Learned estimates of DFT results for possibly hypothetical materials

With ML-r2SCAN meta-GGA, we obtain for tetragonal Rb2(N3)F (P4/mbm, #127) a CBM effective mass of 0.95 m₀.